ML-r2SCAN+rVV10 gives a-Hf25.6Al10.4Zr2.4Si1.6O30.6N29.4 (remark: a learned potential made the glass) a Young modulus of 166 GPa.
ML-r2SCAN+rVV10 gives amorphous Zr73Ba14Ti7Si6 oxide (remark: a learned potential made the glass) a Young modulus of 108 GPa.
ML-r2SCAN+rVV10 gives a-La26.7Si14Al3.1O23N33.1 (remark: a learned potential made the glass) a Young modulus of 94 GPa.
ML-r2SCAN+rVV10 predicts that amorphous Ge50Nb42Ti8 oxide (remark: a learned potential made the glass) has a Young modulus of 56 GPa.
ML-r2SCAN+rVV10 predicts that a-N-Ca (31 at.% Ca, balance N, density 1.996 g/cm³) (remark: a learned potential made the glass) has a Young modulus of 66 GPa.
ML-r²SCAN predicts that amorphous B85P15 (remark: a learned potential made the glass; the modulus is about 15% above a fully relaxed glass's) has a Young modulus of 203 GPa.
ML-r2SCAN+rVV10 gives amorphous (SiO2)0.582(B2O3)0.266(SrO)0.152 (remark: a learned potential made the glass) a Young modulus of 47 GPa.
ML-r2SCAN+rVV10 predicts that a-Si25.3Ca14.6B4.4O23.4N32.3 (remark: a learned potential made the glass) has a Young modulus of 114 GPa.